Rough figures, taken from calculations and perturbed at random

- monoclinic hafnium dioxide, N$_\text{O}$-Si$_\text{Hf}$: approximate HSE06 (remark: the host may rearrange around N_O(+3)) association energy (energy cost of separating the pair) for (N$_\text{O}$–Si$_\text{Hf}$)$^{•••}$ formed from N$_\text{O}^{•••}$ + Si$_\text{Hf}^{×}$ 3.12 eV
- gallium(III) nitride, Si$_\text{Ga}$-F$_\text{i}$: approximate HSE06 (remark: Si_Ga–F_i(+2) can rearrange into a lower defect; F_i can rearrange into a lower defect) association energy (energy cost of separating the pair) for p-type limit, E$_{F}$ = E$_{v}$ -0.69 eV
- monoclinic HZO (Pc, #7), Ga$_\text{Hf}$-Ti$_\text{Hf}$, alloy with ordered site occupancy: approximate HSE06 association energy (energy cost of separating the pair) for (Ga$_\text{Hf}$–Ti$_\text{Hf}$)′′′ formed from Ga$_\text{Hf}$′ + Ti$_\text{Hf}$′′ -0.3 eV
- 4H-silicon carbide, Be$_\text{Si}$-F$_\text{i}$: approximate HSE06 (remark: Be_Si–F_i can rearrange into a lower defect) association energy (energy cost of separating the pair) for (Be$_\text{Si}$–F$_\text{i}$)$^{×}$ formed from Be$_\text{Si}$′ + F$_\text{i}^{•}$ 3.03 eV